Estimated by a model fitted to DFT

With ML-estimated r2SCAN+rVV10, we obtain for I-42d ZnCN2(110) on R-3c InF3(0001) a work of separation (WoS) of 0.48 J/m^2. With ML-estimated r2SCAN+rVV10, we obtain for B2 YAg(111) grown on hexagonal AuSn(0001) a work of separation (WoS) of 3.33 J/m^2. With ML-estimated r2SCAN+rVV10, we obtain for Pm-3m TiIr3(100) on P21/c La2Si2O7(011) (remark: this method failed a lab check: work of separation) a work of separation (WoS) of 1.41 J/m^2. With ML-estimated r2SCAN+rVV10, we obtain for tantalum nitride (10-11) [P-6m2] grown on orthorhombic Ag3Sn(021) a work of separation (WoS) of 2.76 J/m^2. With ML-estimated r2SCAN+rVV10, we obtain for cubic BaMoO3(100) grown on rhombohedral RbLaSe2(10-14) (remark: this method failed a lab check: work of separation) a work of separation (WoS) of 1.02 J/m^2. Calculations on tetragonal Mo3B2(110) grown on hexagonal NbAu2(10-10) with ML-estimated r2SCAN+rVV10 yield a work of separation (WoS) of 5.67 J/m^2. Calculations on chalcopyrite-type CuPN2(101) grown on tetragonal strontium orthotitanate (001) with ML-estimated r2SCAN+rVV10 yield a work of separation (WoS) of 1.5 J/m^2. Calculations on orthorhombic SrNbO3(010) grown on orthorhombic strontium bismuth tantalate (100) with ML-estimated r2SCAN+rVV10 (remark: this method failed a lab check: work of separation) yield a work of separation (WoS) of 3.21 J/m^2. With ML-estimated r2SCAN+rVV10, we obtain for orthorhombic titanium digermanide (010) grown on cubic LuMg(100) a work of separation (WoS) of 2.89 J/m^2. With ML-estimated r2SCAN+rVV10, we obtain for cubic scandium trialuminide (110) grown on tetragonal dititanium nitride (111) a work of separation (WoS) of 2.78 J/m^2. Calculations on hexagonal niobium diboride (0001) grown on rhombohedral NaTmS2(10-14) with ML-estimated r2SCAN+rVV10 (remark: this method failed a lab check: work of separation) yield a work of separation (WoS) of 1.97 J/m^2. Calculations on orthorhombic Y4C5(010) grown on hexagonal tungsten diselenide (0001) with ML-estimated r2SCAN+rVV10 (remark: this method failed a lab check: work of separation) yield a work of separation (WoS) of 0.87 J/m^2. Calculations on V(110) on YTaO4(010) (M′-fergusonite structure) with ML-estimated r2SCAN+rVV10 (remark: this method failed a lab check: a work of adhesion's change between two substrates) yield an interfacial cleavage energy of 2.1 J/m^2. Calculations on bcc tungsten(111) grown on hexagonal technetium(0001) with ML-estimated r2SCAN+rVV10 yield a work of separation (WoS) of 5.12 J/m^2. Calculations on orthorhombic SrSn(001) grown on cubic silicon(110) with ML-estimated r2SCAN+rVV10 (remark: this method failed a lab check: work of separation) yield a work of separation (WoS) of 1.53 J/m^2. Calculations on P63/mmc Nb2GaC(0001) on I4/mcm Ir3Si(101) with ML-estimated r2SCAN+rVV10 yield a work of separation (WoS) of 6.26 J/m^2. Calculations on fcc lead(100) grown on spinel magnesium indium sulfide (100) with ML-estimated r2SCAN+rVV10 (remark: this method failed a lab check: work of separation) yield a work of separation (WoS) of 0.49 J/m^2. With ML-estimated r2SCAN+rVV10, we obtain for orthorhombic platinum monogermanide (001) grown on fcc silver(110) a work of separation (WoS) of 1.86 J/m^2. Calculations on Pnma YScO3(001) on Fd-3m ZnCr2O4(110) with ML-estimated r2SCAN+rVV10 yield a work of separation (WoS) of 2.94 J/m^2. With ML-estimated r2SCAN+rVV10, we obtain for rhombohedral Zr3O(0001) grown on hexagonal YGa2(0001) a work of separation (WoS) of 3.34 J/m^2. Calculations on hexagonal Ta2AlC(0001) grown on MAX-phase Ti2AlN(0001) with ML-estimated r2SCAN+rVV10 yield a work of separation (WoS) of 6.21 J/m^2. With ML-estimated r2SCAN+rVV10, we obtain for Fm-3m YSe(100) on P63/mmc PdTe(10-10) a work of separation (WoS) of 1.29 J/m^2. Calculations on R-3m Sr3V2O8(0001) on Fm-3m RbF(100) with ML-estimated r2SCAN+rVV10 yield a work of separation (WoS) of 0.59 J/m^2. With ML-estimated r2SCAN+rVV10, we obtain for monoclinic manganese phosphorus trisulfide (001) grown on cubic barium fluoride (111) a work of separation (WoS) of 0.28 J/m^2. Calculations on cubic YbHg(100) grown on cubic trimolybdenum silicide (100) with ML-estimated r2SCAN+rVV10 yield a work of separation (WoS) of 2.68 J/m^2. With ML-estimated r2SCAN+rVV10, we obtain for P6422 TaSi2(0001) on Fm-3m Cu(100) a work of separation (WoS) of 3.55 J/m^2. With ML-estimated r2SCAN+rVV10, we obtain for orthorhombic AuSn4(010) grown on rhombohedral arsenic(0001) a work of separation (WoS) of 0.54 J/m^2. Calculations on platinum(111) on a Ti-terminated orthorhombic perovskite-type calcium titanate (010) substrate with ML-estimated r2SCAN+rVV10 (remark: this method failed a lab check: a work of adhesion's change between two substrates) yield an interfacial cleavage energy of 1.4 J/m^2. With ML-estimated r2SCAN+rVV10, we obtain for R-3m Bi(0001) on F-43m AgI(111)A (remark: this method failed a lab check: work of separation) a work of separation (WoS) of 0.4 J/m^2. With ML-estimated r2SCAN+rVV10, we obtain for tantalum(110) on an anti-anatase-type dimolybdenum nitride (001) substrate (remark: this method has passed no lab check, and failed one on pairs that react) an interfacial cleavage energy of 4.5 J/m^2. With ML-estimated r2SCAN+rVV10, we obtain for cubic boron phosphide (110) grown on olivine-type beryllium aluminate (010) a work of separation (WoS) of 1.48 J/m^2. With ML-estimated r2SCAN+rVV10, we obtain for P-AuBr(001) grown on tetragonal germanium dioxide (101) a work of separation (WoS) of 0.24 J/m^2.